All results below come from a machine-learned surrogate that estimates what the named method would give; none is a calculation or measurement. Some random noise has been added.

Q: What is the estimated r2SCAN segregation energy per atom (most stable interface position minus a position inside the semiconductor) for the Pd/SiGe(110) heterointerface hosting one S atom in an interstitial position (remark: an idealized interface)? A: -1.9 eV.
The entry for one Ag atom in an interstitial position at the plane of contact between La and Si(110) (remark: an idealized interface) records the estimated r2SCAN energy of segregation (dopant at the optimal interface site minus dopant in the semiconductor) as -1.54 eV.
If you need the dopant segregation energy (best interface site relative to the semiconductor interior, negative if the interface is preferred) for interstitial Mn placed at the TaGe2-on-Si(110) interface (remark: an idealized interface), estimated r2SCAN gives about -1.8 eV.
Based on estimated r2SCAN, the segregation energy per dopant atom for the B-on-Si substitution in the interfacial region of Nb3Ge (A15)/SiGe(110) (remark: an idealized interface) is estimated at -1.17 eV.
As for an interface between VSi2 (CrSi2 type) and Ge(001) containing an extra Nb atom between lattice sites (remark: an idealized interface), the interface segregation energy (referenced to the dopant inside the semiconductor, negative if the best interface site attracts it) with estimated r2SCAN comes out at -3.58 eV.
Applied to interstitial Cu at the SiGe(001) face beneath a layer of Y2In (remark: an idealized interface), estimated r2SCAN gives the best-site segregation energy as -2.55 eV.
For the N_i defect placed at the TiSi-on-SiGe(001) interface (remark: an idealized interface), the estimated r2SCAN segregation energy is -2.0 eV.
As for a single F interstitial at the interface between EuSi2 and Ge(110) (remark: an idealized interface), the segregation energy (negative when the best interface site is more stable than a site inside the semiconductor) with estimated r2SCAN comes out at -3.62 eV.
Density functional theory with estimated r2SCAN puts the segregation energy per atom (most stable interface position minus a position inside the semiconductor) for one S atom in place of a host Si atom at the interface between amorphous SnO2 and Si(001) (remark: an idealized interface; a learned potential made the glass) at -2.0 eV.
If you need the dopant segregation energy (positive if the dopant prefers the semiconductor interior to every interface site) for a single Se atom replacing Si sitting between the LaH2 (relaxed from COD 1538926) film and the Si(111) surface (remark: an idealized interface), estimated r2SCAN gives about -1.48 eV.
Here the segregation energy (final minus initial energy as the dopant leaves the semiconductor interior for the best interface site) for an interface between Cr3Si and Si(110) containing interstitial Pd (remark: an idealized interface) is given by estimated r2SCAN as -1.70 eV.
We report the estimated r2SCAN dopant segregation energy (positive if the dopant prefers the semiconductor interior to every interface site) for the Mn_i defect at the Ge(001) face beneath a layer of MoSi2 (remark: an idealized interface) as -4.3 eV.
When Cu on Si(110) with the Sc_i defect at the interface (remark: an idealized interface) is treated with estimated r2SCAN, the segregation energy (energy change on moving the dopant from inside the semiconductor to its most stable interface site) is -1.69 eV.
Estimated energy of segregation (dopant at the optimal interface site minus dopant in the semiconductor) for an interstitial Al atom where RhGe meets Ge(001) (remark: an idealized interface) (estimated r2SCAN): -3.4 eV.
For the dopant segregation energy (best interface site relative to the semiconductor interior, negative if the interface is preferred) of a single Al atom replacing Si at the junction of PdGe (MnP type) and Si(111) (remark: an idealized interface), estimated r2SCAN yields -1.6 eV.
